Machine-learning estimates, not calculations

{"formula": "lead selenide (100) [Fm-3m] on a germanium telluride (111) [Fm-3m] substrate", "xc": "ML-estimated r²SCAN+rVV10", "ideal work of separation [J/m²]": 0.36}
{"formula": "beryllium aluminate (100) [Pnma] on a gallium phosphide (100) [F-43m] substrate", "xc": "ML-estimated r²SCAN+rVV10", "ideal work of separation [J/m²]": 1.87}
{"formula": "TiRu (110) [Pm-3m] on a silica (100) [P4_12_12] substrate", "xc": "ML-estimated r²SCAN+rVV10", "remark": "this method failed a lab check: work of separation", "ideal work of separation [J/m²]": 2.81}
{"formula": "P-4m2 HgCdTe2(001) [zincblende (100)] on Fm-3m CaF2(110)", "xc": "ML-estimated r²SCAN+rVV10", "ideal work of separation [J/m²]": 0.23}
{"formula": "P4mm BaTiO3(100) on I-42d ZnGeAs2(100)", "xc": "ML-estimated r²SCAN+rVV10", "ideal work of separation [J/m²]": 1.03}
{"formula": "Pm-3m ErMg(100) on Fd-3m ZnGa2O4(100)", "xc": "ML-estimated r²SCAN+rVV10", "remark": "this method failed a lab check: work of separation", "ideal work of separation [J/m²]": 4.15}
{"formula": "Bi2Te2Se (0001) [R-3m] on a Sr3GaN3 (10-11) [P6_3/m] substrate", "xc": "ML-estimated r²SCAN+rVV10", "ideal work of separation [J/m²]": 0.55}
{"formula": "copper dialuminide (110) [I4/mcm] on a BaMg2P2 (0001) [P-3m1] substrate", "xc": "ML-estimated r²SCAN+rVV10", "remark": "this method failed a lab check: work of separation", "ideal work of separation [J/m²]": 1.15}